Task: estimate the ML-r2SCAN+rVV10 with HSE06 band edges result for Ho incorporated on the Np sublattice in K2UNp2S6 [No. 12] (remark: further charges may be stable; 4f levels left out).
Answer: (+/0) thermodynamic transition level above the valence band edge 0.8 eV

Task: estimate the ML-DFT-r2SCAN result for La and Zn on each other's sites in La2Zn2N3 [C2/m] (charge: 0).
Answer: swap energy ΔE_swap for two nearby atoms 3.1 eV

Q: What does ML-DFT-r2SCAN give for a (211)-oriented IrS3 surface [No. 227]?
A: The WF is 5.5 eV.

Task: estimate the ML-r2SCAN+rVV10 with HSE06 band edges result for CuAu(101) on LiF(001) (rock salt structure).
Answer: Schottky barrier height for electrons 6.5 eV

Q: What does ML-DFT-r2SCAN give for Cu3SeI2 [No. 44]?
A: The rigidity modulus is 15 GPa.

Task: estimate the ML-r2SCAN with HSE06 band edges result for B incorporated on the S sublattice in ZnAlMoS4 [No. 5] (remark: further charges may be stable).
Answer: acceptor ionization energy (0/-) 1.0 eV

Q: What does ML-r2SCAN+rVV10 give for a (121)-oriented La8Sn5Sb surface [No. 82]?
A: The surface energy γ is 1.0 J/m^2.

Task: estimate the ML-DFT-r2SCAN result for Na3Rh4Ga4 [No. 217].
Answer: rigidity modulus 34 GPa

Task: estimate the ML-DFT-r2SCAN result for the (110) surface of HfPd3 [Pm-3m].
Answer: WF 4.2 eV

Task: estimate the ML-DFT-r2SCAN result for a (001)-oriented CuTa2O6 surface [No. 12] (from the bulk band edges).
Answer: VBM depth below vacuum 6.8 eV

Task: estimate the ML-r2SCAN+rVV10 result for monolayer MoTe2 on ZrTe2.
Answer: unrelaxed work of separation W_sep 0.3 J/m^2

Q: What does ML-DFT-r2SCAN give for Ge(OH)Cl [C2/m]?
A: The high-frequency dielectric constant is 3.7.

Q: What does ML-DFT-r2SCAN give for the (112) surface of BaPdNiTlIn [P4/nmm]?
A: The r²SCAN ΔE_ads(Cl) is -2.0 eV.

Q: What does ML-DFT-r2SCAN give for Ni2As3In [No. 160]?
A: The compression modulus is 98 GPa.

Task: estimate the ML model of the study of adsorption in HSE06 (starting from r2SCAN's structures) result for a (001)-oriented Sr2Ca8Mg surface [No. 123].
Answer: energy of adsorption of CO from the Heyd–Scuseria–Ernzerhof (HSE06) functional -1.7 eV

Task: estimate the ML-DFT-r2SCAN result for a PtZn/Si (110) Schottky contact.
Answer: interfacial energy σ 0.1 J/m^2

Q: What does ML-r2SCAN+rVV10 give for BaEr2Te4 [No. 62]?
A: The rigidity modulus is 24 GPa.

Q: What does ML-r2SCAN+rVV10 give for rhombohedral LiRhO2 (0001) deposited on cubic MgIn2S4 (100) (remark: this method failed a lab check)?
A: The work of separation per unit area is 0.7 J/m^2.

Q: What does ML-DFT-r2SCAN give for Ba3Ti2In15Fe4Ni6 [Pm]?
A: The free-carrier plasma frequency is 1.9 eV.

Q: What does ML-DFT-r2SCAN give for a (010)-oriented CoGeTe surface [No. 61] (from the bulk band edges)?
A: The VBM depth below vacuum is 5.1 eV.

Task: estimate the ML-r2SCAN+rVV10 result for amorphous Ge11In5Se84 (remark: a learned potential made the glass).
Answer: mass per unit volume 4.4 g/cc

Task: estimate the ML-r2SCAN+rVV10 result for a dilute Fe impurity in Bi [No. 166].
Answer: ΔH_sol (elemental solute reference) 2.1 eV

Task: estimate the ML model of the study of a defect (r2SCAN+rVV10, against HSE06's band edges) result for Si at an interstitial site in Ga4Sb3As [No. 215] (remark: further charges may be stable).
Answer: defect formation energy at mid-gap under the most favorable growth conditions 2.9 eV

Q: What does ML-DFT-HSE06 give for Li6Mg3Cd3Sb4P2 [No. 1]?
A: The estimated E_gap is 1.5 eV.

Task: estimate the ML-r2SCAN+rVV10 result for LiInSi [No. 186].
Answer: hole effective mass 0.24 mₑ

Task: estimate the ML-r2SCAN with HSE06's shift result for amorphous Sc0.88Al0.12O1.5 (remark: a learned potential made the glass; this method failed a lab check).
Answer: estimated optical gap E_opt from Tauc extrapolation 5.5 eV

Q: What does ML-r2SCAN+rVV10 give for the (151) surface of LaCdBi [Cmcm]?
A: The WF is 3.5 eV.

Q: What does ML-DFT-r2SCAN give for Ca9Zr3Pd2Pt10 [No. 216]?
A: The free-carrier plasma frequency is 2.5 eV.

Q: What does ML-DFT-HSE06 give for Ba4Be2B3C9O15N9 [P1]?
A: The high-frequency dielectric constant is 3.0.

Task: estimate the ML-DFT-r2SCAN result for Mn2Pd3Ge [Fd-3m] (remark: without LO-TO splitting).
Answer: top zone-centre optical mode 252 cm^-1

Q: What does ML-DFT-r2SCAN give for Na4Sc3NpTe8 [R-3m]?
A: The hole effective mass is 0.8 mₑ.

Task: estimate the ML-DFT-r2SCAN result for YHf2Fe9 [R-3m].
Answer: free-carrier plasma frequency 3.1 eV